Surrogate-model predictions for possibly hypothetical materials (not simulated directly).

[ML-r²SCAN with hybrid band edges] a-Ga0.8Nb0.2O1.7/ML WS2 interface (remark: a learned potential made the glass; this method failed a lab check): electron barrier = 0.34 eV
[ML-r²SCAN] melt-quenched amorphous Si51Sb4Te45 (remark: a learned potential made the glass): static dielectric constant = 12.9
[ML-r²SCAN] VGa8Cu2Rh6 intermetallic (P4/mmm): bulk modulus = 180 GPa
[ML-RPBE] barium gold silicide (BaAu5Si2) (Pnma), (001) facet: adsorption energy of H by RPBE = -0.01 eV
[ML-r²SCAN] magnesium selenide (Mg35Se) (C2/m): energy of formation = -0.04 eV/atom
[ML-r²SCAN] Ca3MgZn3 intermetallic (P21/m): plasma frequency = 3.53 eV
[ML-r²SCAN] ScTa2V2SnS2 (R3m): estimated band gap = 0.00 eV
[an ML model of a learned potential] melt-quenched amorphous 64.9SiO2-21.6La2O3-13.5Al2O3 (mol%): density = 3.82 g/cm³
[ML-r²SCAN] V4GaGeC2 (P-6m2): bulk modulus = 192 GPa
[ML-r²SCANh] CaNbO2N (P31) (remark: without LO-TO splitting): top optical phonon = 934 cm-1
[ML-r²SCAN+rVV10] bilayer As2S3 (remark: this method failed a lab check): work of separation = 0.261 J/m²
[ML-r²SCAN+rVV10 with HSE06 band edges] Fm-3m CdF2(110) on R-3c Cr2O3(01-12), fit 2: valence offset (film less substrate) = -2.83 eV